| crystal | space group | method | result |
|---|---|---|---|
| cobalt tribromide | R-3 | ML-HSE06 | estimated band gap 1.8 eV |
| Ag2Au8P | C2/m | ML-r2SCAN | plasma energy 5.1 eV |
| (001) Al2ZnB28 surface | P1 | ML-r2SCAN | γ_surf 2.2 J/m^2 |
| TiGa3Ag3Te8 | P2_1/c | ML-HSE06 | electronic dielectric constant 10 |